Estimated by a model fitted to DFT

| formula | space group | system | functional | result |
|---|---|---|---|---|
| Si (silicon) | - | Cr–F defect pair (Cr_i–F_Si) | ML-estimated HSE06 | pair binding energy (> 0 is attractive) for neutral pair from neutral constituents 2.17 eV |
| monoclinic hafnia | P2_1/c | Co–Zr defect pair (Co_i–Zr_Hf) | estimated HSE06 | pair binding energy (> 0 is attractive) for (Zr_Hf-Co_i)[−2] from Zr_Hf[−1] + Co_i[−1] 0.15 eV |
| ZnSe (zinc(II) selenide) | - | Sb–Ca defect pair (Sb_Zn–Ca_Zn) | ML-predicted HSE06 | pair binding energy (> 0 is attractive) for Fermi energy at mid-gap 0.14 eV |
| c-boron arsenide | - | Fe–As defect pair (Fe_B–As_B) | ML-predicted HSE06 | pair binding energy (> 0 is attractive) for (As_B-Fe_B)[0] from As_B[+1] + Fe_B[−1] 0.61 eV |
| alpha-aluminum oxide | R-3c | Cu–Mo defect pair (Cu_i–Mo_Al) | estimated HSE06 | pair binding energy (> 0 is attractive) for Fermi energy at the valence band edge -2.74 eV |
| wurtzite ZnO | P63mc | Li on Zn's site next to Lu on Zn's site | surrogate HSE06 | pair binding energy (> 0 is attractive) for neutral pair from neutral constituents 3 eV |
| cubic indium(III) oxide | - | W–Hf defect pair (W_In–Hf_In) | ML-estimated HSE06 | pair binding energy (> 0 is attractive) for (Hf_In-W_In)[+3] from Hf_In[+1] + W_In[+3] + e⁻ -0.53 eV |
| rutile (titania) | - | Mo–B defect pair (Mo_Ti–B_Ti) | surrogate HSE06 | pair binding energy (> 0 is attractive) for neutral pair from neutral constituents 2.63 eV |
| rhombohedral perovskite LAO | - | Y–Si defect pair (Y_La–Si_La) | surrogate HSE06 | pair binding energy (> 0 is attractive) for neutral pair from neutral constituents 0.06 eV |
| Ge (germanium) | - | O–Zn defect pair (O_i–Zn_Ge) | surrogate HSE06 | pair binding energy (> 0 is attractive) for (Zn_Ge-O_i)[−1] from Zn_Ge[−2] + O_i[0] + h⁺ 0.13 eV |
| 4H-silicon carbide | - | P–Na defect pair (P_Si–Na_Si) | estimated HSE06 | pair binding energy (> 0 is attractive) for (Na_Si-P_Si)[0] from Na_Si[−1] + P_Si[+1] 0.83 eV |
| monoclinic zirconium dioxide | - | Cr–Sc defect pair (Cr_i–Sc_Zr) | surrogate HSE06 | pair binding energy (> 0 is attractive) for (Sc_Zr-Cr_i)[−2] from Sc_Zr[−1] + Cr_i[−1] 0.02 eV |
| MgO (magnesia) | - | Ge–Ga defect pair (Ge_Mg–Ga_Mg) | ML-predicted HSE06 | pair binding energy (> 0 is attractive) for (Ga_Mg-Ge_Mg)[−3] from Ga_Mg[−1] + Ge_Mg[−2] 0.24 eV |
| GaAs (gallium(III) arsenide) | - | Sc–As defect pair (Sc_Ga–As_Ga) | ML-predicted HSE06 | pair binding energy (> 0 is attractive) for (As_Ga-Sc_Ga)[0] from As_Ga[0] + Sc_Ga[0] 0.12 eV |
| 2H-tungsten disulphide | P6_3/mmc | vacancy–Re defect pair (V_S–Re_W) | ML-HSE06 | pair binding energy (> 0 is attractive) for (Re_W-V_S)[−1] from Re_W[0] + V_S[−1] 0.91 eV |
| rutile stannic oxide | P4_2/mnm | P–In defect pair (P_O–In_Sn) | estimated HSE06 | pair binding energy (> 0 is attractive) for (In_Sn-P_O)[−1] from In_Sn[−1] + P_O[0] 0.26 eV |
| HfZrO4 (HZO) | Pc | Sr–Mn defect pair (Sr_Zr–Mn_Hf), modeled as an ordered alloy | estimated HSE06 | pair binding energy (> 0 is attractive) for (Mn_Hf-Sr_Zr)[0] from Mn_Hf[0] + Sr_Zr[0] 0.77 eV |
| GaN (gallium(III) nitride) | - | Be–Re defect pair (Be_i–Re_Ga) | surrogate HSE06 | pair binding energy (> 0 is attractive) for (Re_Ga-Be_i)[0] from Re_Ga[−1] + Be_i[+2] + e⁻ 1.98 eV |
| beta-silicon nitride | - | P–Fe defect pair (P_Si–Fe_Si) | estimated HSE06 | pair binding energy (> 0 is attractive) for (Fe_Si-P_Si)[−1] from Fe_Si[−2] + P_Si[+1] 1.67 eV |
| zinc-blende SiGe | F-43m | P on Ge's site next to Zn on Ge's site, an ordered alloy | estimated HSE06 | pair binding energy (> 0 is attractive) for Fermi energy at mid-gap 0.65 eV |
| alpha-quartz germania | P3_121 | Be–In defect pair (Be_i–In_Ge) | ML-HSE06 | pair binding energy (> 0 is attractive) for (In_Ge-Be_i)[+1] from In_Ge[−1] + Be_i[+2] 2.09 eV |
| beta-gallium(III) oxide | - | W–C defect pair (W_Ga–C_Ga) | ML-estimated HSE06 | pair binding energy (> 0 is attractive) for Fermi energy at the conduction band edge 0.46 eV |
| GaP (gallium(III) phosphide) | - | S–I defect pair (S_P–I_P) | ML-HSE06 | pair binding energy (> 0 is attractive) for neutral pair from neutral constituents 0.12 eV |
| zinc-blende boron nitride | - | S–Ca defect pair (S_N–Ca_B) | surrogate HSE06 | pair binding energy (> 0 is attractive) for (Ca_B-S_N)[+2] from Ca_B[+1] + S_N[+1] 0.19 eV |
| alpha-stannous oxide | - | Cu–Cd defect pair (Cu_i–Cd_Sn) | surrogate HSE06 | pair binding energy (> 0 is attractive) for (Cd_Sn-Cu_i)[+1] from Cd_Sn[0] + Cu_i[+1] 0.21 eV |
| hafnon (hafnium orthosilicate) | - | Na–B defect pair (Na_Hf–B_Si) | estimated HSE06 | pair binding energy (> 0 is attractive) for neutral pair from neutral constituents 1.32 eV |
| CuAu-I ordered InGaAs2 | P-4m2 | O on As's site next to Sn on Ga's site, an ordered alloy | ML-predicted HSE06 | pair binding energy (> 0 is attractive) for neutral pair from neutral constituents 0.42 eV |
| cubic calcium fluoride | - | K–Li defect pair (K_i–Li_Ca) | ML-HSE06 | pair binding energy (> 0 is attractive) for (Li_Ca-K_i)[+1] from Li_Ca[0] + K_i[+1] 0.74 eV |
| wurtzite AlN | P63mc | Ca on Al's site next to interstitial N | ML-estimated HSE06 | pair binding energy (> 0 is attractive) for (Ca_Al-N_i)[−4] from Ca_Al[−1] + N_i[−3] -0.8 eV |
| cuprite (copper(I) oxide) | - | vacancy–Zr defect pair (V_Cu–Zr_Cu) | ML-estimated HSE06 | pair binding energy (> 0 is attractive) for neutral pair from neutral constituents 2.34 eV |
| InGaZnO4 | P2/m | Al on Zn's site next to Ge on Zn's site, an ordered alloy | ML-HSE06 | pair binding energy (> 0 is attractive) for Fermi energy at mid-gap -0.68 eV |
| alpha-quartz silicon dioxide | P3_221 | Cu–Sr defect pair (Cu_i–Sr_Si) | ML-predicted HSE06 | pair binding energy (> 0 is attractive) for (Sr_Si-Cu_i)[+2] from Sr_Si[0] + Cu_i[+2] 1.93 eV |